These calculated values have been blurred a little, so none is exact

Calculations on substitutional titanium on the zirconium site next to substitutional yttrium on the zirconium site ($\mathrm{Ti_{Zr}}$–$\mathrm{Y_{Zr}}$) in m-zirconia with approximate HSE06 yield an association energy for neutral defects (positive means attraction) of 0.75 eV.